ZnBr2 (P63mc) was studied in ML-r2SCAN+rVV10, where its bulk modulus B equals 25 GPa.
InSr$_{2}$Ba(107) (Immm, No. 71) was studied in ML-r2SCAN meta-GGA, where its γ$_{surf}$ equals 0.4 J m-2.
Within ML-r2SCAN meta-GGA, PtCaTeO$_{6}$ (P312, No. 149) is found to have an optical permittivity ε$_{opt}$ of 4.2.
bilayer AgAlP2Se6 was studied in ML-r2SCAN+rVV10 (remark: this method failed a lab check), where its work of adhesion (W$_{ad}$) equals 0.26 J m-2.